Surrogate-model predictions

Compound	Functional	Remark	Result
P-3m1 PdTe2(0001) on top of P-6m2 WC(10-10)	estimated r²SCAN+rVV10	-	ideal work of separation (W_sep) 1.29 J m-2
R-3m KNdS2(10-14) on F-43m AlSb(100)	estimated r²SCAN+rVV10	-	ideal work of separation (W_sep) 0.8 J m-2
F-43m AlSb(110) on top of R-3m AgScO2(01-12)	estimated r²SCAN+rVV10	-	ideal work of separation (W_sep) 0.64 J m-2
P21/m MoTe2(001) on Fddd InOF(011)	estimated r²SCAN+rVV10	this method failed a lab check: work of separation	ideal work of separation (W_sep) 0.41 J m-2
P-4m2 Si3Ge(112) [diamond structure (110)] on top of R-3m RbDyO2(10-14)	estimated r²SCAN+rVV10	-	ideal work of separation (W_sep) 1.02 J m-2
Pm-3m PaIr3(111) on top of P-62m Pt2Ge(11-21)	estimated r²SCAN+rVV10	-	ideal work of separation (W_sep) 3.6 J m-2
Pm-3m TiIr3(100) on top of Pnma YScO3(100)	estimated r²SCAN+rVV10	this method failed a lab check: work of separation	ideal work of separation (W_sep) 2.25 J m-2
Fm-3m LaTe(100) on top of Pm-3m Ti3AlC(100)	estimated r²SCAN+rVV10	-	ideal work of separation (W_sep) 1.48 J m-2
I-42d MgGeP2(110) on top of I-42d ZnGeP2(101)	estimated r²SCAN+rVV10	-	ideal work of separation (W_sep) 1.26 J m-2
R-3m PdCoO2(01-15) on top of C2/c SnNb2O6(100)	estimated r²SCAN+rVV10	this method failed a lab check: work of separation	ideal work of separation (W_sep) 1.02 J m-2
P63/mmc Mg(10-10) on top of R-3m TlBiS2(0001)	estimated r²SCAN+rVV10	this method failed a lab check: work of separation	ideal work of separation (W_sep) 0.33 J m-2
P-3m1 Ni2In3(10-10) on top of Pm-3m PrB6(111)	estimated r²SCAN+rVV10	-	ideal work of separation (W_sep) 1.83 J m-2
Pm-3m LaZn(111) on P-31m Ta2N(0001)	estimated r²SCAN+rVV10	-	ideal work of separation (W_sep) 3.19 J m-2
Cmcm Pd3Te2(010) on top of Ibam V6Si5(011)	estimated r²SCAN+rVV10	-	ideal work of separation (W_sep) 3 J m-2
P42/m La2Pd2O5(100) on top of P-3m1 SnSe2(0001)	estimated r²SCAN+rVV10	-	ideal work of separation (W_sep) 0.45 J m-2
Fm-3m Pb(110) on top of Pnma TlAgTe(001)	estimated r²SCAN+rVV10	this method failed a lab check: work of separation	ideal work of separation (W_sep) 0.78 J m-2
I4/mmm Y2BiO2(001) on top of I-43d Y2C3(100)	estimated r²SCAN+rVV10	-	ideal work of separation (W_sep) 1.96 J m-2
I41md TaAs(101) on top of P6/mmm MgB2(0001)	estimated r²SCAN+rVV10	-	ideal work of separation (W_sep) 3.69 J m-2
R-3m Y2C(0001) on top of Fm-3m Ag(111)	estimated r²SCAN+rVV10	-	ideal work of separation (W_sep) 2.5 J m-2
Pd(111)/Ta-ended ε-Fe2N-type Ta2N(10−11)	estimated r²SCAN+rVV10	this method has passed no lab check, and failed one on pairs that react	separation work 5.17 J m-2
Cu3Au(111) on LaGaO3(120) (orthorhombic perovskite structure)	estimated r²SCAN+rVV10	this method failed a lab check: a work of adhesion's change between two substrates	separation work 1.1 J m-2
Cmcm ZrSi2(010) on top of P63/mmc Hf(0001)	estimated r²SCAN+rVV10	-	ideal work of separation (W_sep) 4.61 J m-2
I4/mmm Gd2BiO2(103) on I41/amd ScPO4(110)	estimated r²SCAN+rVV10	this method failed a lab check: work of separation	ideal work of separation (W_sep) 0.91 J m-2
Fm-3m Pt(100) on top of I41/amd BaCu2O2(001)	estimated r²SCAN+rVV10	this method failed a lab check: work of separation	ideal work of separation (W_sep) 1.86 J m-2
Cmcm SrSn(001) on top of P21/c La2SiO5(010)	estimated r²SCAN+rVV10	this method failed a lab check: work of separation	ideal work of separation (W_sep) 0.83 J m-2
C2/m TiO(201) on top of R-3m Bi(0001)	estimated r²SCAN+rVV10	-	ideal work of separation (W_sep) 1.4 J m-2
Pm-3m Ti3InN(111) on top of P-62m TaN(10-10)	estimated r²SCAN+rVV10	-	ideal work of separation (W_sep) 5.52 J m-2
CoAl(110)/Fe2P-type Pd2Si(0001)	estimated r²SCAN+rVV10	this method has passed no lab check, and failed one on pairs that react	separation work 3.27 J m-2
I-42m Cu2WS4(001) on top of Pnma Sr2Sn(001)	estimated r²SCAN+rVV10	-	ideal work of separation (W_sep) 0.75 J m-2
Pm-3m NbIr3(100) on Pm-3m LaMg(100)	estimated r²SCAN+rVV10	-	ideal work of separation (W_sep) 4.27 J m-2
I41/amd Zr9S2(001) on Pm-3m MgPd(100)	estimated r²SCAN+rVV10	-	ideal work of separation (W_sep) 3.94 J m-2
Sn(100)/FeB-type TiB(101)	estimated r²SCAN+rVV10	this method has passed no lab check, and failed one on pairs that react	separation work 2.3 J m-2